triclinic C24H38In4I6N4O4 (P-1)
functional: ML-r2SCAN+rVV10
average elastic wave velocity vm: 1.54 km s⁻¹

hexagonal PdPt5 (P-62m)
functional: ML-r2SCAN
average elastic wave velocity vm: 1.74 km s⁻¹